Output of a DFT surrogate for known or invented materials

[ML-DFT-r2SCAN] Au5HoNa4S6 (#36): formation energy = -0.95 eV per atom
[ML-DFT-r2SCAN] amorphous SiO2/HfO2 with an oxide layer of 75% B and 25% Pm (remark: a learned potential made the glass; this method failed a lab check; the HfO2 is largely crystalline): V_t shift = -0.295 V
[ML-DFT-HSE06] K16Na16(TeSO2)(TeO3)15 (P1): ε_∞ = 2.76
[ML-r2SCAN with HSE06 band edges] Pd5In3 deposited on Si(001) (remark: this method failed a lab check): Schottky barrier to the conduction band = 0.62 eV
[ML-DFT-r2SCAN] CsHo3Te5 (#62): r2SCAN-calculated ε_inf = 7.08
[ML-DFT-r2SCAN] Sc3TiW6Si8 (P21): estimated bandgap = 0.00 eV
[ML-r2SCAN+rVV10] BrEr2IO2 (#99): average electron effective mass = 1.27 m₀
[ML-DFT-r2SCAN] glassy Hf0.39La0.31Al0.26Ti0.04O1.72 (remark: a learned potential made the glass): dielectric constant κ (static) = 18.7
[ML-DFT-r2SCAN] Ag3O4ReTe (#198): average electron effective mass = 1.70 m₀
[ML-DFT-r2SCAN] MnSe6Si2Tl2 (#12): formation energy = -0.58 eV per atom
[ML-r2SCAN+rVV10 with HSE06 band edges] BaSnO3(100) covered by CaCd2As2(10-11): band offset VBM(CaCd2As2) − VBM(BaSnO3) = 2.96 eV
[ML-r2SCAN+U] Np7Sc9SnO33 (Ibam): formation energy = -3.48 eV per atom
[an ML model of a dielectric-dependent hybrid + spin-orbit coupling] junction between β-Ga1.25Al0.75O3 and β-Ga1.75In0.25O3, coherently strained to (001)-oriented β-Al0.25Ga1.75O3 (remark: this method failed a lab check): band offset CBM(β-In0.25Ga1.75O3) − CBM(β-Al0.75Ga1.25O3) = -0.83 eV
[ML-DFT-r2SCAN] Be2La6Ni3O16Zn2 (#9): incompressibility = 141 GPa
[ML-DD-RSH-CAM] GaInO3 (#194), Mg_In (remark: further charges may be stable): acceptor level (0/−) above E_v = 1.91 eV
[ML-DFT-r2SCAN] InPSr2 (#63), Sr–In exchange defect, charge: 0: close anti-site pair energy = 1.92 eV
[ML-DFT-r2SCAN] C13H11N3O2 (#147), temperature: 300: average lattice thermal conductivity κ_L at 300 K without isotope scattering (Boltzmann transport equation, r2SCAN) = 1.63 W m⁻¹ K⁻¹
[ML-DFT-HSE06] Na2Rh2GeSe6 (P21), Rh on Na's site (remark: further charges may be stable): acceptor level (0/−) above E_v = 1.33 eV
[ML-DFT-r2SCAN] Y2PS (R-3m): estimated bandgap = 0.00 eV
[ML-DFT-r2SCAN] La4GaCBi (Cmcm): estimated bandgap = 0.00 eV
[ML-r2SCAN with hybrid band edges] film of a-Mn0.9Mg0.1O on Ga2AsSb (remark: a learned potential made the glass; this method failed a lab check): band offset CBM(Mn0.9Mg0.1O1) − CBM(Ga2AsSb) = 1.27 eV
[ML-DFT-r2SCAN] Er4Se3Sn (#25): incompressibility = 77 GPa
[ML-DFT-r2SCAN] B4Ca2Ir2Ru3 (#69): rigidity modulus = 82 GPa
[ML-DFT-r2SCAN] Mo (Im-3m), dilute Al solute: solution energy referenced to the solute's elemental chemical potential = -0.65 eV